Surrogate-model predictions

wurtzite BeO in P63mc, La-on-Be substitution and a vacant O site side by side / surrogate HSE06 / energy lowering upon pairing, La_Be(+1) + v_O(+1) → La_Be–v_O(+2): 1.97 eV
crystalline InGaZnO4, with Ga and Zn ordered in rows, first-neighbour pair formed by one Fe atom in an interstitial position and substitutional Si on the Ga site / ML-predicted HSE06 / equilibrium binding energy at mid-gap: -0.42 eV
cubic BN, Cl atom at an interstitial site paired with a Cu_i interstitial / ML-estimated HSE06 / neutral-state association energy: 2.51 eV
α-Al2O3, extra, interstitial sodium atom beside a vacancy on the aluminum site / ML-estimated HSE06 / binding energy of the neutral pair: 8.74 eV
diamond cubic Si in Fd-3m, Ag on Si's site next to B on Si's site / surrogate HSE06 / binding energy of the pair in charge state +1: 0.73 eV
Cu2O in Pn-3m, complex of the As-on-O substitution and an extra O atom between lattice sites at nearest-neighbour separation / ML-HSE06 / binding energy of the complex formed via As_O(-1) + O_i(0) → As_O–O_i(-1): 0.5 eV
bulk 2H-MoS2, Ti_Mo-O_i pair / ML-HSE06 / pair binding energy for a Fermi level at the valence band's top: 0.45 eV
alpha-quartz SiO2 in P3221, substitutional S on the O site in the first coordination shell of Zn on the Si sublattice / ML-predicted HSE06 / pair binding energy at total charge +3: 6.44 eV